Machine-learning estimates for possibly hypothetical materials (not calculations):

Q: What does ML-r2SCAN give for Mg5N2Se2 (C2/m)?
A: The effective mass of holes is 1.15 m₀.

Task: estimate the ML-r2SCAN result for RbNa3Re2O6 (P-1).
Answer: effective mass of holes 7.4 m₀